Approximate values from a learned model for real and hypothetical materials (not simulated directly):

Pnma SrHfO3(010) on P63mc CdS(10-10) by ML-r2SCAN+rVV10 (remark: this method failed a lab check) => work of interfacial separation 0.88 J m-2
Fm-3m Ir2P(100) on P213 FeSi(100) by ML-r2SCAN+rVV10 (remark: this method failed a lab check) => work of interfacial separation 5.40 J m-2
Im-3m Cr(100) on P63/mmc V2GaC(0001) by ML-r2SCAN+rVV10 (remark: this method failed a lab check) => work of interfacial separation 3.91 J m-2
hexagonal Mg (0001)/orthorhombic La3TaO7 (001) interface by ML-r2SCAN+rVV10 (remark: this method failed a lab check) => work of interfacial separation 0.94 J m-2
cubic Co2MnSi (110)/cubic AlSb (100) interface by ML-r2SCAN+rVV10 (remark: this method failed a lab check) => work of interfacial separation 2.23 J m-2
Pm-3m NdHg(110) on Pnma Sb2S3(101) by ML-r2SCAN+rVV10 (remark: this method failed a lab check) => work of interfacial separation 1.96 J m-2
cubic SrN2O6 (100)/monoclinic BiVO4 (11-1) interface by ML-r2SCAN+rVV10 (remark: this method failed a lab check) => work of interfacial separation 0.40 J m-2
cubic TiN (100)/orthorhombic Ag3PSe4 (110) interface by ML-r2SCAN+rVV10 (remark: this method failed a lab check) => work of interfacial separation 0.77 J m-2
Pnnm PtO2(010) on Pnma CaSnO3(001), fit 4 by ML-r2SCAN+rVV10 (remark: this method failed a lab check) => work of interfacial separation 2.68 J m-2
hexagonal TaS2 (0001)/cubic Si (110) interface by ML-r2SCAN+rVV10 (remark: this method failed a lab check) => work of interfacial separation 1.16 J m-2
Pnma GeSe(001) on R-3 Pd20Te7(10-11) by ML-r2SCAN+rVV10 (remark: this method failed a lab check) => work of interfacial separation 1.42 J m-2
rhombohedral LaAlO3 (11-20)/cubic Li3Sb (110) interface by ML-r2SCAN+rVV10 (remark: this method failed a lab check) => work of interfacial separation 1.40 J m-2
rutile RuO2 (110)/orthorhombic Ag2SeO4 (001) interface by ML-r2SCAN+rVV10 (remark: this method failed a lab check) => work of interfacial separation 1.02 J m-2
orthorhombic Co2Si (100)/cubic LaZn (110) interface by ML-r2SCAN+rVV10 (remark: this method failed a lab check) => work of interfacial separation 3.87 J m-2
P63/mmc WS2(0001) on Fm-3m Ac(111) by ML-r2SCAN+rVV10 (remark: this method failed a lab check) => work of interfacial separation 1.27 J m-2
scheelite-type CaZnF4 (001)/orthorhombic NiFe2O4 (100) [spinel (110)] interface by ML-r2SCAN+rVV10 (remark: this method failed a lab check) => work of interfacial separation 1.82 J m-2
rhombohedral PdCoO2 (01-12)/orthorhombic ZnGeN2 (120) interface by ML-r2SCAN+rVV10 (remark: this method failed a lab check) => work of interfacial separation 1.79 J m-2
I4/mcm Zr2Ni(110) on Pbcm PbO(100) by ML-r2SCAN+rVV10 (remark: this method failed a lab check) => work of interfacial separation 1.30 J m-2
Fd-3m SrPd2(111) on P21/c La2SiO5(010) by ML-r2SCAN+rVV10 (remark: this method failed a lab check) => work of interfacial separation 1.11 J m-2
orthorhombic AuSn4 (110)/tetragonal BaCu2O2 (001) interface by ML-r2SCAN+rVV10 (remark: this method failed a lab check) => work of interfacial separation 1.11 J m-2
tetragonal Ti4O5 (001)/cubic ZnS (110) interface by ML-r2SCAN+rVV10 (remark: this method failed a lab check) => work of interfacial separation 0.87 J m-2
bcc Mo (110)/rhombohedral Al4C3 (0001) interface by ML-r2SCAN+rVV10 (remark: this method failed a lab check) => work of interfacial separation 2.11 J m-2
Cc Cu2SiSe3(010) on R-3m KSmS2(10-14), fit 2 by ML-r2SCAN+rVV10 (remark: this method failed a lab check) => work of interfacial separation 0.56 J m-2
cubic ZrO2 (110)/PbFCl-type LaSF (001) interface by ML-r2SCAN+rVV10 (remark: this method failed a lab check) => work of interfacial separation 0.80 J m-2
P-4m2 AlInAs2(100) [zincblende (110)] on Pca21 CoAsS(010) by ML-r2SCAN+rVV10 (remark: this method failed a lab check) => work of interfacial separation 1.11 J m-2
CsCl-type PrHg (110)/tetragonal TiH2 (101) interface by ML-r2SCAN+rVV10 (remark: this method failed a lab check) => work of interfacial separation 1.72 J m-2
Fm-3m Pt(111) on P42/mnm SnO2(100) by ML-r2SCAN+rVV10 (remark: this method failed a lab check) => work of interfacial separation 1.46 J m-2
monoclinic CaGa4O7 (100)/pyrochlore Gd2Ti2O7 (110) interface by ML-r2SCAN+rVV10 (remark: this method failed a lab check) => work of interfacial separation 1.70 J m-2
cubic CdS (110)/NiMgF4 (010) (Cmc21) interface by ML-r2SCAN+rVV10 (remark: this method failed a lab check) => work of interfacial separation 0.60 J m-2
R-3 CaSnF6(01-12) on Pmmn Cu3Al(100) by ML-r2SCAN+rVV10 (remark: this method failed a lab check) => work of interfacial separation 0.87 J m-2
cubic LaS (100)/tetragonal BiOF (001) interface by ML-r2SCAN+rVV10 (remark: this method failed a lab check) => work of interfacial separation 1.03 J m-2
Fm-3m LaS(100) on I4/m Nb5Se4(110) by ML-r2SCAN+rVV10 (remark: this method failed a lab check) => work of interfacial separation 1.11 J m-2